Machine-learning estimates, not calculations

{"compound": "Pm-3n V3Ge(100) on P-3m1 ZrTe2(0001)", "method": "ML-r2SCAN+rVV10", "work per unit area to separate the interface into two free surfaces [J/m2]": 1.62}
{"compound": "Pm-3m YbIn(100) on I4/mmm Mn2Au(001)", "method": "ML-r2SCAN+rVV10", "work per unit area to separate the interface into two free surfaces [J/m2]": 2.63}
{"compound": "P4132 Nb3Al2C(110) on F-43m BeSe(110)", "method": "ML-r2SCAN+rVV10", "remark": "this method failed a lab check: work of separation", "work per unit area to separate the interface into two free surfaces [J/m2]": 1.32}
{"compound": "C(111) (Fd-3m) with an AuZn(111) (Pm-3m) overlayer", "method": "ML-r2SCAN+rVV10", "remark": "this method failed a lab check: work of separation", "work per unit area to separate the interface into two free surfaces [J/m2]": 2.53}
{"compound": "Rh2P(110) (Fm-3m) with a Ta(111) (Im-3m) overlayer", "method": "ML-r2SCAN+rVV10", "work per unit area to separate the interface into two free surfaces [J/m2]": 4.73}
{"compound": "InPS4(100) (I-4) with a RbNdS2(10-14) (R-3m) overlayer", "method": "ML-r2SCAN+rVV10", "work per unit area to separate the interface into two free surfaces [J/m2]": 0.36}
{"compound": "BP(111)B (F-43m) with a SrMg2N2(0001) (P-3m1) overlayer", "method": "ML-r2SCAN+rVV10", "work per unit area to separate the interface into two free surfaces [J/m2]": 2.93}
{"compound": "P4/mmm CuAu(101) on I-4 Ti3Ge(110)", "method": "ML-r2SCAN+rVV10", "work per unit area to separate the interface into two free surfaces [J/m2]": 2.9}